Machine-learning estimates, not calculations

According to ML-predicted r²SCAN+rVV10, cubic ScPd3(100) on cubic HfW2(111) has a work of interfacial separation of 4.8 J/m^2.
At the ML-predicted r²SCAN+rVV10 level, rhombohedral GeTe(11-20) on cubic Xe(100) shows a work of interfacial separation of 0.2 J/m^2.
According to ML-predicted r²SCAN+rVV10, P-3m1 CaMg2As2(0001) on Fm-3m CdF2(111) has a work of interfacial separation of 1 J/m^2.
According to ML-predicted r²SCAN+rVV10, P63/m LaBr3(10-10) on F-43m GaAs(111)B has a work of interfacial separation of 0.2 J/m^2.
According to ML-predicted r²SCAN+rVV10, monoclinic SrNb2O6(010) on cubic AlP(110) has a work of interfacial separation of 0.9 J/m^2.
According to ML-predicted r²SCAN+rVV10, A15 Cr3Si(111) on cubic CoSi2(111) has a work of interfacial separation of 5.1 J/m^2.
At the ML-predicted r²SCAN+rVV10 level, orthorhombic LaBO3(100) on rhombohedral BiI3(01-12) shows a work of interfacial separation of 0.5 J/m^2.
According to ML-predicted r²SCAN+rVV10, CoAl(110) on OsO2(101) (remark: this method has passed no lab check, and failed one on pairs that react) has a work of separation (WoS) of 2.9 J/m^2.